ML-DFT-r2SCAN gives rhombohedral LuIO (R-3m) an electronic permittivity by r2SCAN of 4.48.